Estimates for ideal, clean interfaces

Task: estimate the ML-r²SCAN+rVV10 result for P-6m2 TaN(10-10) on R-3m GaGeTe(0001) (remark: this method failed a lab check: work of separation).
Answer: work of separation 0.4 J/m2

Q: What does ML-r²SCAN+rVV10 give for Ag₂GeS₃(100) on top of GdVO₄(100)?
A: The work of separation is 0.3 J/m2.

Task: estimate the ML-r²SCAN+rVV10 result for I4/mmm ZrH2(101) on P-421m BaTe3(100) (remark: this method failed a lab check: work of separation).
Answer: work of separation 1.6 J/m2

Task: estimate the ML-r²SCAN+rVV10 result for Pm-3m VRh3(111) on Im-3m Nb(111).
Answer: work of separation 4.4 J/m2

Task: estimate the ML-r²SCAN+rVV10 result for TlBiS₂(101̄4) on top of Nd₂O₂Te(103).
Answer: work of separation 0.9 J/m2

Task: estimate the ML-r²SCAN+rVV10 result for Mo₂C(111) on top of AlB2-type YSi₂(101̄1).
Answer: work of separation 2.9 J/m2

Q: What does ML-r²SCAN+rVV10 give for Nb₂C(100) on top of MgGeAs₂(001) (remark: this method failed a lab check: work of separation)?
A: The work of separation is 2.5 J/m2.

Task: estimate the ML-r²SCAN+rVV10 result for YPd₃(100) on top of PbS(100) (remark: this method failed a lab check: work of separation).
Answer: work of separation 2.1 J/m2

Task: estimate the ML-r²SCAN+rVV10 result for ThIr₅(101̄0) on top of CaSb₂O₆(112̄0) (remark: this method failed a lab check: work of separation).
Answer: work of separation 3.6 J/m2

Task: estimate the ML-r²SCAN+rVV10 result for SiTe₂(011̄1) on top of Ir(110).
Answer: work of separation 3.3 J/m2

Task: estimate the ML-r²SCAN+rVV10 result for Pt₂Si(112) on top of SrS(100) (remark: this method failed a lab check: work of separation).
Answer: work of separation 1 J/m2

Task: estimate the ML-r²SCAN+rVV10 result for TiAl-terminated antiperovskite-type Ti₃AlN(001) with a Hf(0001) overlayer (remark: this method has passed no lab check, and failed one on pairs that react).
Answer: work of separation 3.6 J/m2